Estimated by a model fitted to DFT

fcc Au(110)/monoclinic Bi$_{2}$In$_{4}$S$_{9}$(001) by ML-predicted r²SCAN+rVV10 (remark: this method failed a lab check: work of separation) -> work of separation 1.1 J/m²
P42/mnm CrO2(100) on Pnma Ni2Si(100) by ML-predicted r²SCAN+rVV10 -> work of separation 2.01 J/m²
P4/mmm MnAl(001) on Fm-3m Al(111) by ML-predicted r²SCAN+rVV10 -> work of separation 3.35 J/m²
cubic KHgF$_{3}$(110)/cubic YNiBi(100) by ML-predicted r²SCAN+rVV10 -> work of separation 2.81 J/m²